Surrogate-model predictions (not first-principles results):

Calculations on tetragonal AgPt2Sc2 (I4mm) with ML-r2SCAN yield a width of the photon-energy range with hyperbolic dispersion of 0.000 eV.
Calculations on tetragonal Fe4Ti4SrO14 (P4/mbm) with ML-HSE06 yield an electronic dipole polarizability of 39.0 Å³ per formula unit.
Calculations on trigonal RhPt2IrCo (P3m1) with ML-r2SCAN yield a spin polarization P of the electric current of -4 %.
Calculations on orthorhombic SnMgC (Cmmm) with ML-r2SCAN yield a magnetic moment per atom of 0.000 μ_B/atom.
Calculations on Cu2Pd2Zn7 (C2/m) with ML-r2SCAN yield an opaque-surface solar absorptance α_sol of 25.6 %.
With ML-r2SCAN, we obtain for Hf3Ti3Al (Cmcm) a free-carrier plasma energy without interband screening of 2.31 eV.
Calculations on TiIrGa (Pnma) with ML-r2SCAN yield an elastic modulus c11 of 261 GPa.
Calculations on a Pt(111) [Fm-3m]/MoO3(100) [Pnma] junction with ML-r2SCAN+rVV10 yield a shortest interfacial contact distance of 2.10 Å.
With ML-r2SCAN+rVV10, we obtain for the Mg(0001)/PbF2(111) interface an interface distance d_int of 1.84 Å.
With ML-r2SCAN, we obtain for hexagonal Ir8AgGa21Sc4 (P6_3/mmc) an absorptive part of the interband relative permittivity at 1.25 eV of 26.9.
Calculations on Ni3TeO6 (R-3) with ML-r2SCAN+U yield a magnetic polarization J of 0.000 T.
With ML-r2SCAN, we obtain for hexagonal Ru3Hf3GeAs2 (P-62m) a v_t of 2.75 km/s.
With ML-r2SCAN, we obtain for Y5Pt2O12 (C2/m) a DFT+SOC formation energy of -2.79 eV atom⁻¹.
Calculations on Sr2YGeS5 (Pmmm) with ML-r2SCAN+rVV10 yield an elastic modulus c11 of 96 GPa.
Calculations on LaPaN2Te (I4mm) with ML-r2SCAN shifted to the HSE06 gap yield a n_c(589 nm) of 3.35.
Calculations on Hg2Ni2OF6 (Fd-3m) (at 300 K) with ML-r2SCAN+U yield a tunnelling contribution as a percentage of thermal conductivity of 15.1.
Calculations on rhombohedral Ir4Zr2MgY (R-3m) with ML-r2SCAN yield a mean atomic volume of 17.7 A^3/atom.
With ML-r2SCAN, we obtain for triclinic Cu2In4K2Ge2Sb2Te5 (P-1) a D_calc of 5.27 g/cm^3.
With ML-r2SCAN, we obtain for hexagonal LaCaLiF6 (P6_3/mmc) a hole effective mass in the ab plane of 5.7 m_0.
Calculations on Sr2Rh4Sn3Sb (P-4m2) with ML-r2SCAN yield a square root of the mean-square Fermi velocity of 4.55 ×10⁵ m/s.
Calculations on monoclinic GaSb4 (P2_1/c) with ML-r2SCAN+rVV10 yield a smallest principal Drude plasma energy ħω_p of 1.80 eV.
With ML-r2SCAN+rVV10, we obtain for triclinic Ag3LiNa2Rb3Sb3 (P1) (at 300 K) a four-phonon percentage of the total scattering rate of heat-carrying phonons of 14.6.
With ML-r2SCAN, we obtain for Ba2Y2Zn8O13 (Cm) a sum of IR intensities of 14265 km/mol.
With ML-r2SCAN, we obtain for monoclinic ZnAu2NiLa8 (P2/m) an estimated band gap including spin-orbit coupling of 0.00 eV.